Estimates, from a fitted model

Columns: ML-estimated highest zone-centre phonon frequency [cm⁻¹]; ML-estimated linear expansion coefficient [10⁻⁶/K]; ML-estimated hardness [GPa]
Fe1 S15 Ti3 Y5 390 12.6 3.2
Ga2FeS3.84Te0.16 410 9.4 3.5
Sr1.9Ca0.1Fe0.47Ni0.5Te0.94O6 760 10.7 7.2
K0.25Li0.75MnIO3F 790 20.3 2.8
Br6 Cs2 S1 300 41.8 0.9
Ca3As0.9P0.1Br3 230 19.3 1.8
Na24Ga136 250 21.2 3.2
N1 O1 Sb1 940 11.7 3.6
cubic Bi2 Co1 O4 [Fd-3m] 610 10.8 3.1
Bi1.06As0.94Se3 230 17.1 0.9
Li2O1.8S0.2 970 22.6 3.0
LaPS 380 11.1 4.3
Cr6 Ni3 O20 Sn4 Ti2 720 7.9 9
Fe2 Hg1 Se3 270 13.1 1.3
cubic Nb0.8Co0.75In0.25Sb [F-43m] 300 9.4 7.4
As1.54Sb0.46O3 830 27.6 1.8
La1 O3 Sr1 590 11.5 5.0
Fe1 O7 P2 1300 8.6 7.8
SrMg3Pb6Se5O23 850 16.2 3.2
Y2S6O21 1300 17.3 3.3
Cs4Cd6Co2SnTe12 210 18.9 1.4
Ni0.05Rb0.1Cu0.9Te3 200 17.2 1.8
Mo0.92W0.08C1.007 690 4.9 22
Mn2 O7 Re2 710 6.1 9
LaNd5TiB4O17 1300 7.5 7.7
TaAsSe4 300 14.3 1.7
Ga1 O2 Sr1 640 11.8 6.7
tetragonal Zr1.0104Hf0.0019Sn0.0078Si0.9709P0.0073O4 [I4_1/a] 910 4.9 16